Approximate values: calculated results with some random noise added.

The approximate r²SCAN+rVV10 with HSE06 band edges value of the band offset CBM(Mo0.75W0.25Se2) − CBM(MoSe2) for a Mo0.75W0.25Se2/MoSe2 van der Waals heterostructure is about -0.2 eV.
The predicted Em in the (1 0 -1) plane for vacancy-mediated aluminum diffusion on the titanium sublattice in anatase TiO2 (5- charge state) (remark: The guest and the vacancy have formal charges of one sign, so they may repel, and be kept together only by the definition), using approximate HSE06, is 1.82 eV.
If approximate r²SCAN is used for the beryllium-sulfur pair (BeAl–SN) in AlN, the resulting lowest energy found at a separation of 3.08 Å relative to the nearest-neighbor pair (charge state 0) is about 0.94 eV.
We consider Zr2Cu in contact with InAlP2(001) (remark: this method failed its lab check), for which the approximate r²SCAN with HSE06 band edges hole barrier height is 0.9 eV.
For the (+1/0) charge transition level above the VBM of the aluminum-hafnium pair (AlSi–HfSi) in low quartz (SiO2) (remark: the host may rearrange around Al_Si–Hf_Si(+1)), approximate HSE06 yields about -0.05 eV.
The table lists the approximate r²SCAN Em in the (0 0 1) plane for vacancy-mediated chromium diffusion on the tantalum sublattice in WC-type TaN as about 3.1 eV.
In approximate HSE06, the bulk-to-interface segregation energy ΔE_seg (AlAs bulk reference) associated with a substitutional Zn impurity (Al or Ga site) at the AlAs/GaAs(001) interface (at a coverage of 1.56 × 10¹⁴ atoms cm⁻²) is about -0.17 eV.
For interstitial H next to interstitial H in wurtzite AlN (P63mc), the (+2/0) charge transition level above the VBM expected from approximate PBE0 is 2.86 eV.
Turning to the rhenium-vacancy pair (ReW–VW) in 2H-WSe2 (P6_3/mmc) (remark: the donor level of Re_W is probably too deep), the approximate HSE06 Eb (positive means attraction) for neutral pair from neutral constituents amounts to 1.2 eV.
Evaluating the hole barrier height for ZrNCl monolayer on a graphite electrode (remark: this method failed a lab check: a barrier's change between two contacts, against spectra) with approximate r²SCAN+rVV10 with HSE06 band edges gives about 3.24 eV.
